Surrogate-model predictions

- Pm-3m NbRh3(111) on Pm-3m HoTl(110): ML-predicted r²SCAN+rVV10 work of separation 3.45 J/m²
- Ti(10-10) [P63/mmc] deposited on Sn2S3(001) [Pnma]: ML-predicted r²SCAN+rVV10 (remark: this method failed a lab check: work of separation) work of separation 4.15 J/m²
- FeAl6(001) [Cmcm] deposited on MgH2(110) [P42/mnm]: ML-predicted r²SCAN+rVV10 (remark: this method failed a lab check: work of separation) work of separation 0.91 J/m²
- TiAl(101) bonded to Nb-terminated NbB2(0001): ML-predicted r²SCAN+rVV10 (remark: this method has passed no lab check, and failed one on pairs that react) work of separation 4.51 J/m²
- Fm-3m TiC(100) on Fm-3m PbS(111): ML-predicted r²SCAN+rVV10 (remark: this method failed a lab check: work of separation) work of separation 0.56 J/m²
- P63/mmc La(0001) on I4/mcm CuAl2(110): ML-predicted r²SCAN+rVV10 work of separation 2.56 J/m²
- W(110) [Pm-3n] deposited on Nb3Se4(10-10) [P63/m]: ML-predicted r²SCAN+rVV10 work of separation 2.76 J/m²
- Cu3Al(100) [Pmmn] deposited on ZrSiO4(110) [I41/amd]: ML-predicted r²SCAN+rVV10 (remark: this method failed a lab check: work of separation) work of separation 0.93 J/m²
- PtAl(100) [P213] deposited on Co2Si(001) [Pnma]: ML-predicted r²SCAN+rVV10 work of separation 3.2 J/m²
- Im-3m Fe(100) on P42/mmc PtS(101): ML-predicted r²SCAN+rVV10 (remark: this method failed a lab check: work of separation) work of separation 2.52 J/m²
- Na(111) [Im-3m] deposited on SrGa4O7(110) [C2/c]: ML-predicted r²SCAN+rVV10 (remark: this method failed a lab check: work of separation) work of separation 1.47 J/m²
- Ti3AlC(110) [Pm-3m] deposited on B6P(01-12) [R-3m]: ML-predicted r²SCAN+rVV10 (remark: this method failed a lab check: work of separation) work of separation 4 J/m²
- P3121 AlPO4(10-10) on C2/c Nb2O5(100): ML-predicted r²SCAN+rVV10 work of separation 1.13 J/m²
- HfH2(112) [I4/mmm] deposited on Fe2B(101) [I4/mcm]: ML-predicted r²SCAN+rVV10 work of separation 3.44 J/m²
- Mo(110) [Im-3m] deposited on RbSmSe2(10-11) [R-3m]: ML-predicted r²SCAN+rVV10 (remark: this method failed a lab check: work of separation) work of separation 1.2 J/m²
- P63/mmc Ru(10-10) on P63/mmc Hf2S(0001): ML-predicted r²SCAN+rVV10 work of separation 5.5 J/m²